Rough figures, taken from calculations and perturbed at random

When F on O's site next to La on Zr's site in HfZrO4 in Pc (an ordered alloy) is calculated with approximate HSE06, the complex binding energy (F_O• + La_Zr× → (F_O–La_Zr)•, energy released on pairing) is 0.15 eV.